Estimated by a model fitted to DFT

Task: estimate the ML-predicted r2SCAN+rVV10 result for the face-centered cubic Au (110)/orthorhombic LaYO3 (100) interface (remark: this method failed a lab check: work of separation).
Answer: interfacial work of separation 1.1 J m-2

Q: What does ML-predicted r2SCAN+rVV10 give for the fcc Cu (110)/rhombohedral NaScO2 (10-14) interface (remark: this method failed a lab check: work of separation)?
A: The interfacial work of separation is 0.8 J m-2.

Task: estimate the ML-predicted r2SCAN+rVV10 result for the MAX-phase Zr2InN (0001)/tetragonal Bi2O2Se (112) interface (remark: this method failed a lab check: work of separation).
Answer: interfacial work of separation 4.1 J m-2

Task: estimate the ML-predicted r2SCAN+rVV10 result for the body-centered cubic Ta (110)/hexagonal Pt2Ge (10-11) interface.
Answer: interfacial work of separation 4.7 J m-2

Task: estimate the ML-predicted r2SCAN+rVV10 result for the body-centered cubic Nb (100)/B35 CoSn (20-21) interface.
Answer: interfacial work of separation 3.4 J m-2

Task: estimate the ML-predicted r2SCAN+rVV10 result for the hexagonal NiAs (10-10)/cubic ZrB12 (111) interface.
Answer: interfacial work of separation 2.1 J m-2

Q: What does ML-predicted r2SCAN+rVV10 give for P21/m ZrSe3(001) on Pnma GeSe(001)?
A: The interfacial work of separation is 0.3 J m-2.

Q: What does ML-predicted r2SCAN+rVV10 give for the hexagonal Be (0001)/orthorhombic FeB (110) interface?
A: The interfacial work of separation is 3.6 J m-2.

Q: What does ML-predicted r2SCAN+rVV10 give for P42/mnm RuO2(110) on P6/mmm NdGa2(0001)?
A: The interfacial work of separation is 4.6 J m-2.

Task: estimate the ML-predicted r2SCAN+rVV10 result for the monoclinic As2Te3 (001)/rhombohedral NaTmS2 (10-14) interface.
Answer: interfacial work of separation 0.4 J m-2

Task: estimate the ML-predicted r2SCAN+rVV10 result for the hexagonal LiPd (0001)/monoclinic PrCuS2 (001) interface (remark: this method failed a lab check: work of separation).
Answer: interfacial work of separation 1.5 J m-2

Q: What does ML-predicted r2SCAN+rVV10 give for the orthorhombic Pd3S (111)/hexagonal LiPd (0001) interface?
A: The interfacial work of separation is 2.7 J m-2.